Estimated by a model fitted to DFT

| Formula | Theory | Remark | Interfacial work of separation [J/m²] |
|---|---|---|---|
| Cu(111) on B-ended W2B(001) (CuAl2 structure) | ML-estimated r2SCAN+rVV10 | this method has passed no lab check, and failed one on pairs that react | 3.47 |
| R-3m PdCoO2(01-12) on Fm-3m LiCl(100) | ML-estimated r2SCAN+rVV10 | this method failed a lab check: work of separation | 0.53 |
| I4/mmm Pa(110) on Fm-3m CoSi2(111) | ML-estimated r2SCAN+rVV10 | - | 3.89 |
| R-3 Mo3Te4(11-20) on F-43m LiZnP(110) | ML-estimated r2SCAN+rVV10 | this method failed a lab check: work of separation | 0.49 |
| P6/mmm LaGa2(10-12) on Fm-3m GeTe(110) | ML-estimated r2SCAN+rVV10 | this method failed a lab check: work of separation | 1.57 |
| Fm-3m Ir(111) on P3121 AlPO4(10-10) | ML-estimated r2SCAN+rVV10 | this method failed a lab check: work of separation | 0.98 |
| P63/mmc La(0001) on P4/nmm BiOCl(001) | ML-estimated r2SCAN+rVV10 | this method failed a lab check: work of separation | 0.88 |
| P63/mmc Os(0001) on Fd-3m Si(100) | ML-estimated r2SCAN+rVV10 | this method failed a lab check: work of separation | 3.63 |